# Estimates from a network trained on simulations for possibly hypothetical materials (not first-principles results)

Compound & Theory & Result \\
\hline
V(110) on top of NaF(110) & ML-r²SCAN+rVV10 with HSE06 band edges & Schottky barrier Φn 1.8 eV \\
ML ZrS2 contacted by NiAl(110) & ML-r²SCAN+rVV10 & energy per unit area to separate the interface into unrelaxed slabs 0.9 J/m² \\